Within ML-r2SCAN on a learned potential's paths, fluorine diffusion via vacancies in TcKF8 in P4/nmm (ion charge: -1, path: the easiest) is found to have a migration energy barrier of 0.45 eV.
Se_W in tungsten sulfoselenide in P-3m1 was studied in ML-hybrid DFT (HSE06) (remark: further charges may be stable), where its transition level ε(0/-) measured from the VBM equals 0.78 eV.
Within ML-r2SCAN+rVV10, one thorium and one thallium atom with their lattice sites swapped in ThTl2Te3 in C2/m (charge: 0) is found to have an energy required to interchange two atoms on nearby lattice sites of 1.23 eV.
Within ML-hybrid DFT (HSE06), H_i in Sn2Zn2As3P in C2 (remark: further charges may be stable) is found to have a transition level ε(+/0) measured from the VBM of 0.93 eV.
Within ML-HSE06 with spin–orbit coupling, GaAs1−xSbx (x = 0.6875)/Zn0.6875Cd0.3125S0.8125Se0.1875 grown on AlP0.5Sb0.5(001) (remark: this method failed a lab check) is found to have a conduction band offset ΔE_c (positive if lower in GaAs0.3125Sb0.6875) of -0.23 eV.
PaKCs2F8 in I-4m2 was studied in ML-DFT (r2SCAN), where its predicted band gap equals 5.11 eV.
MgGe3Te4 in Pm-3m was studied in ML-hybrid DFT (HSE06), where its predicted band gap equals 0.12 eV.
NiPSe2F in bilayer form was studied in ML-r2SCAN+rVV10 (remark: this method failed a lab check), where its work of separation equals 0.284 J m⁻².
Ag2SeS4 in C2/m was studied in ML-hybrid DFT (HSE06), where its predicted band gap equals 0.19 eV.
Within ML-r2SCAN+rVV10 with HSE06 band edges, single-layer Bi2Te3 on a Tl(0001) electrode (remark: this method failed a lab check) is found to have an n-type barrier height of -0.85 eV.
Within ML-r2SCAN+rVV10 with HSE06 band edges, single-layer WSSe (Se side down) on a Co(10-10) electrode (remark: this method failed a lab check) is found to have an n-type barrier height of 0.85 eV.
weberite ScMgNa2F7 was studied in ML-DFT (r2SCAN), where its static dielectric constant equals 8.0.
Within ML-r2SCAN with HSE06 band edges, Sc3CoC4 on O-terminated diamond(111) (remark: this method failed a lab check) is found to have an n-type barrier height of 3.81 eV.
the In2SrP2(10-1) surface in P21/m (from the bulk band edges) was studied in ML-hybrid DFT (HSE06), where its VBM depth below vacuum equals 3.76 eV.
the a-ZrO2/InPb interface, with 7 O/nm² at the interface was studied in ML-DFT (r2SCAN) (remark: a learned potential made the glass; this method failed a lab check), where its EWF equals 4.76 eV.
Within ML-r2SCAN+rVV10, TcCs2Br5F in I4mm is found to have an effective mass of a hole (m*_h) of 2.85 m_e.
The (100) surface of Ba6VO8 in Fm-3m was studied in ML-RPBE, where its N adsorption energy (RPBE) equals 0.97 eV.
Within ML-r2SCAN+U, NiZnF5 in C2/c is found to have an effective mass of a hole (m*_h) of 2.05 m_e.
Ag3Cu2GaSb3S10 in P4/mmm was studied in ML-DFT (r2SCAN), where its bulk modulus B_0 equals 67 GPa.
a-Se70S30 was studied in ML-r2SCAN with HSE06's shift (remark: a learned potential made the glass; this method failed a lab check), where its predicted Tauc-plot optical bandgap equals 1.69 eV.
Within ML-r2SCAN+rVV10, single-layer WSe2 on a Zn(0001) electrode is found to have a work per unit area to rigidly separate the interface of 0.43 J m⁻².
Within ML-DFT (r2SCAN), CdNa2Br4 in Pnnm (calculated at 300 K) is found to have an isotope-pure lattice thermal conductivity (LTC) of 0.72 W/mK.
amorphous 62.1SiO2-29Al2O3-9Ta2O5 (mol%) was studied in ML-hybrid DFT (HSE06) (remark: a learned potential made the glass), where its predicted band gap (tail states included) equals 5.16 eV.
Within ML-r2SCAN+rVV10 with HSE06 band edges, single-layer WSSe (S side down) on a Ti2CCl2 electrode (remark: this method failed a lab check) is found to have an n-type barrier height of 0.72 eV.
Within ML-r2SCAN with HSE06 band edges, As on O's site in YVO4 in I41/amd (in the growth that favours it most) (remark: further charges may be stable) is found to have a defect formation energy at mid-gap of 3.40 eV.
a-Al0.52Si0.35Hf0.13O1.265N0.316 was studied in ML-r2SCAN+rVV10 (remark: a learned potential made the glass), where its per-atom formation energy equals -2.76 eV atom⁻¹.
Within ML-HSE06 with spin–orbit coupling, InxGa1−xAs (x = 0.5)/InxAl1−xAs (x = 0.4375) grown on In0.25Al0.75As(001) (remark: this method failed a lab check) is found to have a valence band offset ΔE_v (positive if lower in In0.4375Al0.5625As) of 0.33 eV.
Within ML-HSE06, on the structure from r2SCAN, K5Sb10O27F in Pm is found to have an electronic contribution to the relative permittivity at the HSE06 level of 3.11.
single-layer ZrS3 on a Cu(110) electrode was studied in ML-r2SCAN+rVV10, where its work per unit area to rigidly separate the interface equals 1.98 J m⁻².
the SiTeO5(011) surface in P21/c was studied in ML-r2SCAN+rVV10, where its VBM depth below vacuum equals 7.61 eV.
Within ML-r2SCAN+rVV10 with HSE06 band edges, a vanadium dopant on a magnesium site in MgAg2SiTe4 in I-42m (remark: further charges may be stable) is found to have a transition level ε(+/0) measured from the VBM of 0.29 eV.
amorphous La54Al46 oxide was studied in ML-DFT (r2SCAN) (remark: a learned potential made the glass), where its predicted band gap (tail states included) equals 4.02 eV.